Y₅PS₄(001) slab (I4/m, #87); ML-r2SCAN; work function φ: 2.32 eV
cubic TiW(111) [bcc (111)]/monoclinic NbAs₂(001) interface; ML-r2SCAN+rVV10 (remark: this method failed a lab check); ideal work of separation (W_sep): 4.57 J m-2
MoSSe monolayer (Se side down) contacted by Al(110); ML-r2SCAN+rVV10 with HSE06 band edges (remark: this method failed a lab check); electron Schottky barrier: 0.59 eV
AlNi₁₂O₂₆ (R-3, #148), Al_Ni–Ni_Al double antisite, charge: 0; ML-r2SCAN; formation energy of a close antisite pair: 0.14 eV
Ni₂Cr₅Zn₂V₃Ca₈ (C2/c, #15), neutral Ni vacancy (Vac_Ni), Ni-rich regime; ML-r2SCAN; energy of formation: 1.35 eV
Mg3CdS4 (Pmn21), S on Mg's site, in the growth that favours it most; ML-r2SCAN+rVV10 with HSE06 band edges (remark: further charges may be stable); midgap formation energy: 2.19 eV
amorphous Si63Sr30Al7 oxide; an ML model of a learned potential; ρ_mass: 3.02 g/cm3
Zn₂CdCaS₄ (I-42m, #121), T = 300 K; ML-r2SCAN; lattice contribution to thermal conductivity in the isotopically pure limit: 4.4 W/(m·K)
Al₂Si₄O₁₁ (Pmmn, #59); ML-r2SCAN+rVV10; formation enthalpy: -3.09 eV atom⁻¹
fcc Rh(100)/B2 TiTc(111) interface; ML-r2SCAN+rVV10 (remark: this method failed a lab check); ideal work of separation (W_sep): 5.50 J m-2
Y3Ni (Cmcm), (201) surface; ML-r2SCAN+rVV10; work function φ: 3.25 eV
In₅Y₃(010) slab (Cmcm, #63); ML-r2SCAN; work function φ: 3.64 eV
Pd₁₂Bi₂MnMg (Cmcm, #63); ML-r2SCAN; intraband plasma frequency: 3.31 eV
TiPbMg₂Rb₄ (Amm2, #38); ML-r2SCAN; hole mass: 2.48 m_e
B₁₀H₈GeCl₂N₂ (C2/c, #15); ML-r2SCAN+rVV10; electron effective mass m*: 3.0 m_e
MgRu₃(01-11) slab (P-3m1, #164); ML-r2SCAN; work function φ: 4.26 eV